Estimated by a model fitted to DFT

Pnma GdScO3(100) on F-43m AgI(110) | estimated r²SCAN+rVV10 | work of separation 0.46 J/m²
TaMoN(001) (P4/nmm)/C(0001) (P6_3/mmc) stack | estimated r²SCAN+rVV10 | work of separation 0.6 J/m²